- NaPbVF$_{6}$ (R$\bar{3}$m): ML-r2SCAN+U mean field temperature 1.31 K
- K$_{13}$Rb$_{6}$Na$_{3}$Be$_{3}$H$_{28}$ (R3): ML-r2SCAN shifted to the HSE06 gap birefringence at long wavelengths 0.0022